According to ML-r²SCAN+rVV10 with HSE06 band edges, monoclinic CuAl(11-2) deposited on cubic CoAl<sub>2</sub>O<sub>4</sub>(110) (remark: this method failed a lab check) has an n-type SBH of 2.55 eV.
According to ML-r²SCAN+rVV10 with HSE06 band edges, TaN(11-20) [P-62m] deposited on orthorhombic Ba<sub>2</sub>ZnSb<sub>2</sub>(011) (remark: this method failed a lab check) has an n-type SBH of 0.59 eV.
According to ML-r²SCAN+rVV10 with HSE06 band edges, Fm-3m Pt(111) on P-4m2 Si3Ge(110) [diamond structure (100)] (remark: this method failed a lab check) has an n-type SBH of 0.49 eV.
According to ML-r²SCAN+rVV10 with HSE06 band edges, Cu3Au-type VIr<sub>3</sub>(100) deposited on trigonal Nd<sub>2</sub>O<sub>2</sub>S(0001) (remark: this method failed a lab check; 4f levels left out) has an n-type SBH of 1.24 eV.